Predictions of a model fitted to DFT for possibly hypothetical materials:

crystal  space group  functional  permittivity at 633 nm (ε1)
Ba3MgFePd4  Pmc21  ML-DFT (r2SCAN)  -0.3
rhombohedral GaFe3B3Ir3Rh4  R3  ML-DFT (r2SCAN)  4.1
hexagonal InPdTaMg  P-62m  ML-DFT (r2SCAN)  -1.1
Ca2YPd2  P4/mbm  ML-DFT (r2SCAN)  -4.2
tetragonal PtTi5Sb2  I4/mcm  ML-DFT (r2SCAN)  -0.3
orthorhombic Mg2Ag10Sr  Fmmm  ML-DFT (r2SCAN)  -19.0
tetragonal Al5Cu  P4/mmm  ML-DFT (r2SCAN)  -37.2
cubic GdP  Pm-3m  ML-DFT (r2SCAN)  8.4
YScMg14  Cm  ML-DFT (r2SCAN)  -19.6
orthorhombic ZrMg3O3  Cmmm  ML-DFT (r2SCAN)  -0.6
triclinic Zn7Mn  P-1  ML-DFT (r2SCAN)  -9.7
monoclinic HPd5Au4  C2/m  ML-DFT (r2SCAN)  -7.5
Sc2Ho3Si3  Amm2  ML-DFT (r2SCAN)  5.4
orthorhombic InZrHf6  Amm2  ML-DFT (r2SCAN)  -2.7
Tb2Mn2SnIr18  F-43m  ML-DFT (r2SCAN)  -6.6
orthorhombic Zn2RhCa  Pnma  ML-DFT (r2SCAN)  -4.4